Within ML-r2SCAN, a Ni$_{2}$Ge(01$\bar{1}$3) slab [#164] is found to have an electron work function of 4.81 eV.
Within ML-r2SCAN+rVV10, amorphous Al32Hf29Lu22La17 oxide (remark: a learned potential made the glass) is found to have an elastic modulus of 120 GPa.
Within ML-r2SCAN+rVV10 with HSE06 band edges, O on the N site (ON) in C$_{10}$H$_{8}$N$_{6}$Se$_{2}$Zn [#64] (remark: further charges may be stable) is found to have a (1+/0) CTL above the VBM of 2.14 eV.
Ti$_{6}$CTe [#166] was studied in ML-HSE06, where its estimated band gap E$_{g}$ equals 0.00 eV.
Within ML-r2SCAN, CeTh$_{2}$B$_{6}$C$_{3}$ [#166] is found to have an estimated band gap E$_{g}$ of 0.00 eV.
a RuSb$_{2}$(010) (Pnnm)/SrTiO$_{3}$(110) (Pm$\bar{3}$m) junction was studied in ML-r2SCAN+rVV10 with HSE06 band edges, where its valence band offset (film relative to the substrate) equals 2.34 eV.
Si0.6875Ge0.3125/Si0.1875Ge0.8125 on Si0.25Ge0.75(001) was studied in ML-HSE06 with spin–orbit coupling (remark: this method failed a lab check), where its valence band offset (first layer relative to the second layer) equals -0.31 eV.
Within ML-r2SCAN+rVV10, CuGaSe$_{2}$(110) (I$\bar{4}$2d) on Bi$_{2}$OS$_{2}$(001) (P4/nmm) (remark: this method failed a lab check) is found to have a work of separation per unit area of 0.44 J m⁻².
Within ML-r2SCAN with HSE06 band edges, the HfRh$_{3}$/c-BN(001) interface (remark: this method failed a lab check) is found to have an electron Schottky barrier of 3.51 eV.
Within ML-r2SCAN+rVV10 with HSE06 band edges, a PbTiO$_{3}$(110) (Pm$\bar{3}$m)/SnO$_{2}$(100) (P4$_{2}$/mnm) junction, lattice match 2 is found to have a valence band offset (film relative to the substrate) of 1.33 eV.
Within ML-r2SCAN, a-Co$_{0.63}$Ti$_{0.2}$B$_{0.17}$ (remark: a learned potential made the glass; the modulus is about 15% above a fully relaxed glass's) is found to have an elastic modulus of 171 GPa.
Within ML-r2SCAN+U, MoO(AsO$_{4}$) [#85] is found to have an estimated band gap E$_{g}$ of 2.25 eV.
Within ML-HSE06, Cs$_{2}$Zn$_{5}$As$_{4}$ [#63] is found to have an estimated band gap E$_{g}$ of 0.90 eV.
Within ML-r2SCAN, HfIrPd$_{2}$ [#123] is found to have a plasma energy ħω_p of 4.53 eV.
the a-HfO$_{2}$–HfMn interface, with 2 O/nm² at the interface was studied in ML-r2SCAN (remark: a learned potential made the glass), where its unrelaxed work of separation equals 3.72 J m⁻².
Ca$_{3}$Mg$_{2}$Zn$_{6}$HgSe$_{12}$ [#14] was studied in ML-r2SCAN+rVV10, where its mean linear CTE at 300 K equals 9.7 10⁻⁶/K.
Zn$_{26}$H$_{20}$Ca$_{2}$N$_{4}$O$_{18}$ [#2] was studied in ML-r2SCAN+rVV10, where its shear modulus μ equals 18.2 GPa.
V$_{3}$Fe$_{2}$CoSi$_{3}$Ru$_{3}$ [#119] was studied in ML-r2SCAN, where its shear modulus μ equals 119 GPa.
a-Ga$_{0.8}$Si$_{0.2}$O$_{1.16}$N$_{0.29}$ on GaN was studied in ML-r2SCAN with hybrid band edges (remark: a learned potential made the glass; this method failed a lab check), where its conduction band offset (CBO, the insulator minus the semiconductor) equals 0.82 eV.
VFeCu$_{6}$O$_{12}$ [#2] was studied in ML-HSE06, where its estimated band gap E$_{g}$ equals 0.89 eV.
Within ML-HSE06 with spin–orbit coupling, the In$_{0.1875}$Ga$_{0.8125}$As$_{0.0625}$Sb$_{0.9375}$/In$_{0.5}$Al$_{0.25}$Ga$_{0.25}$As$_{0.875}$Sb$_{0.125}$ heterojunction, (001) orientation, at the in-plane lattice constant of InAs (remark: this method failed a lab check) is found to have a conduction band offset (second layer relative to the first layer) of -0.41 eV.
The (131) surface of Mg3ZnRh2 [Cmmm] was studied in ML-r2SCAN, where its electron work function equals 4.11 eV.
amorphous Nb50Fe30W15Zr5 oxide was studied in ML-r2SCAN+rVV10 (remark: a learned potential made the glass), where its mass per unit volume equals 4.74 g/cm³.
Within ML-r2SCAN+U, Sr$_{2}$CuF$_{6}$ [#139] (remark: without LO-TO splitting) is found to have a highest optical phonon frequency at Γ of 528 1/cm.
a Sr$_{2}$FeAs$_{2}$(031) slab [#71] was studied in ML-r2SCAN, where its surface energy per unit area equals 0.64 J m⁻².
BaTi$_{2}$SnO$_{6}$ [#38] (T = 300 K) was studied in ML-r2SCAN, where its κ$_{L}$ (isotopically pure) equals 5.4 W/(m K).
Bi4Sn3O12 [P-1] was studied in ML-r2SCAN, where its total (electronic + ionic) dielectric constant equals 31.8.
Sr3C6F5 [P3m1] was studied in ML-r2SCAN, where its bulk modulus B equals 108 GPa.
Within ML-r2SCAN+rVV10, the Ru(10$\bar{1}$1)/1L-arsenene junction is found to have an unrelaxed work of separation W$_{sep}$ of 2.89 J m⁻².
Within ML-r2SCAN, Mg$_{7}$Ni$_{3}$O$_{10}$ [#43] is found to have a m$_{e}$* of 6.9 m0.
The (001) surface of Ba3Sn2VO9 [C2/m] was studied in ML-r2SCAN+U, where its surface energy per unit area equals 1.12 J m⁻².
Within ML-r2SCAN, Mg$_{2}$HoTaO$_{6}$ [#1] is found to have an electronic part of the relative permittivity (ε$_{el}$) of 3.86.